At the ML model of a dielectric-dependent hybrid + SOC level, a β-Al0.5In0.25Ga1.25O3/β-AlGaO3 heterostructure, pseudomorphic on β-Al0.25Ga1.75O3(010) (remark: this method failed a lab check) shows a VBO (β-Al0.5In0.25Ga1.25O3 relative to β-AlGaO3) of 0.12 eV. According to ML-r2SCAN with HSE06 band edges, IrO2 on AlN(000-1) (remark: this method failed a lab check) has a Schottky barrier Φn of 4.12 eV. At the ML-r²SCAN level, K1 S1 Tl1(013) [No. 62] shows an E_surf of 0.20 J m-2. At the ML-HSE06 + SOC level, a Zn0.0625Mg0.9375S/Al0.625Ga0.375P heterostructure, pseudomorphic on GaAs(001) (remark: this method failed a lab check) shows a VBO (Zn0.0625Mg0.9375S relative to Al0.625Ga0.375P) of -1.88 eV. According to ML-r²SCAN, bismuth dissolved at low concentration in gold [No. 225] has a solution energy relative to the elemental solute of 0.75 eV. At the ML-DD-RSH-CAM level, Li on Ca's site in Ca2PbO4 [Pnma] (remark: further charges may be stable) shows a (1-/0) charge transition level above the VBM of 2.28 eV. According to ML-r²SCAN, gallium dissolved at low concentration in body-centered cubic tantalum metal has a solution energy relative to the elemental solute of -0.40 eV. According to ML-r²SCAN, Ba1 Mo2 O9 Te1 [No. 4] has an electron band mass of 5.8 m0.